Predictions of a model fitted to DFT (not simulated directly).

- a-Zn0.8Si0.2O1.2–Ge interface: ML-r2SCAN with hybrid band edges (remark: a learned potential made the glass; this method failed a lab check) conduction band offset Ec(insulator) − Ec(semiconductor) 0.88 eV
- amorphous B0.6Ta0.4O1.9 on Si3Ge: ML-r2SCAN with hybrid band edges (remark: a learned potential made the glass; this method failed a lab check) conduction band offset Ec(insulator) − Ec(semiconductor) 1.24 eV